Estimates for ideal, clean interfaces

| Compound | Theory | Remark | Result |
|---|---|---|---|
| hexagonal Ta5N6 (0001)/high-temperature hexagonal BaAl2O4 (0001) interface | ML-predicted r2SCAN+rVV10 | this method failed a lab check: work of separation | separation work 4 J/m² |
| cubic Ca (111)/hexagonal Sc5Si3 (0001) interface | ML-predicted r2SCAN+rVV10 | - | separation work 1.68 J/m² |
| B1 ErAs (100)/orthorhombic Sr3Sn2O7 (100) interface | ML-predicted r2SCAN+rVV10 | this method failed a lab check: work of separation | separation work 1.38 J/m² |
| orthorhombic NiGe (001)/tetragonal Sr2TiO4 (001) interface | ML-predicted r2SCAN+rVV10 | this method failed a lab check: work of separation | separation work 0.96 J/m² |
| body-centered cubic Li (100)/full-Heusler Co2MnAl (100) interface | ML-predicted r2SCAN+rVV10 | - | separation work 2.36 J/m² |
| Fm-3m Ag(111) on R-3m Sb(0001) | ML-predicted r2SCAN+rVV10 | - | separation work 1 J/m² |
| hexagonal WN (10-12)/cubic TmAu (100) interface | ML-predicted r2SCAN+rVV10 | - | separation work 3.71 J/m² |
| cubic YIr2 (111)/β-Co (100) interface | ML-predicted r2SCAN+rVV10 | - | separation work 3.46 J/m² |
| orthorhombic V3B4 (001)/hexagonal Ti (10-10) interface | ML-predicted r2SCAN+rVV10 | - | separation work 5.34 J/m² |
| cubic Sc3InN (110)/tetragonal MgF2 (100) interface | ML-predicted r2SCAN+rVV10 | this method failed a lab check: work of separation | separation work 1.06 J/m² |
| cubic Ir (111)/ferroelectric orthorhombic HfO2 (110) interface | ML-predicted r2SCAN+rVV10 | this method failed a lab check: work of separation | separation work 1.96 J/m² |
| P4/nmm AcOBr(001) on P-43n Ag3PO4(100) | ML-predicted r2SCAN+rVV10 | - | separation work 0.8 J/m² |
| cubic CdS (110)/C54 RuAl2 (001) interface | ML-predicted r2SCAN+rVV10 | - | separation work 1.32 J/m² |
| orthorhombic BaZnOS (010)/cubic AlP (100) interface | ML-predicted r2SCAN+rVV10 | - | separation work 0.73 J/m² |
| tetragonal ZrAl3 (001)/L-Mg2NF (001) interface | ML-predicted r2SCAN+rVV10 | this method failed a lab check: work of separation | separation work 2.04 J/m² |
| hexagonal WN (0001)/B1 LuN (100) interface | ML-predicted r2SCAN+rVV10 | this method failed a lab check: work of separation | separation work 3.64 J/m² |
| MoB2 (01−12) (rhombohedral MoB2 type) covered by Sr (001) | ML-predicted r2SCAN+rVV10 | this method has passed no lab check, and failed one on pairs that react | ideal work of separation (W_sep) 2.05 J/m² |
| B2 ThTe (110)/tetragonal Zn3P2 (001) interface | ML-predicted r2SCAN+rVV10 | this method failed a lab check: work of separation | separation work 0.95 J/m² |
| chalcopyrite AgGaTe2 (110)/tetragonal BaTiO3 (210) interface | ML-predicted r2SCAN+rVV10 | - | separation work 0.84 J/m² |
| cubic InSb (110)/cubic antiperovskite Ca3PN (110) interface | ML-predicted r2SCAN+rVV10 | - | separation work 1.13 J/m² |
| tetragonal Mo2N (001)/B2 TbZn (100) interface | ML-predicted r2SCAN+rVV10 | - | separation work 3.36 J/m² |
| P4/mbm Mo3B2(201) on R-3m CuCrO2(1-102) | ML-predicted r2SCAN+rVV10 | this method failed a lab check: work of separation | separation work 1.87 J/m² |
| cubic ZrOS (110)/orthorhombic P (010) interface | ML-predicted r2SCAN+rVV10 | - | separation work 0.3 J/m² |
| ζ-Fe2N-type V2C (010)/cubic BeS (110) interface | ML-predicted r2SCAN+rVV10 | this method failed a lab check: work of separation | separation work 2.37 J/m² |
| D019 Ti3Al (0001)/hexagonal NbN (10-10) interface | ML-predicted r2SCAN+rVV10 | - | separation work 4.06 J/m² |
| Ca-terminated CaTiO3 (010) (orthorhombic perovskite type) covered by Ce (111) | ML-predicted r2SCAN+rVV10 | this method failed a lab check: a work of adhesion's change between two substrates | ideal work of separation (W_sep) 1.57 J/m² |
| hexagonal Zr3Al3C5 (0001)/cubic YPt3 (100) interface | ML-predicted r2SCAN+rVV10 | - | separation work 4.37 J/m² |
| Fe(110) on CaTiO3(100) (orthorhombic perovskite structure) | ML-predicted r2SCAN+rVV10 | this method failed a lab check: a work of adhesion's change between two substrates | ideal work of separation (W_sep) 1.61 J/m² |
| MoB2 (01−12) (rhombohedral MoB2 type) covered by Nb (110) | ML-predicted r2SCAN+rVV10 | this method has passed no lab check, and failed one on pairs that react | ideal work of separation (W_sep) 5.04 J/m² |
| monoclinic MoTe2 (001)/hexagonal Ti2GaC (10-10) interface | ML-predicted r2SCAN+rVV10 | - | separation work 0.85 J/m² |
| Pnma Ni3B(010) on C2/m Ta2Te3(20-1) | ML-predicted r2SCAN+rVV10 | - | separation work 1.89 J/m² |
| Si-terminated V3Si (111) (A15 type) covered by Pb (111) | ML-predicted r2SCAN+rVV10 | this method has passed no lab check, and failed one on pairs that react | ideal work of separation (W_sep) 1.91 J/m² |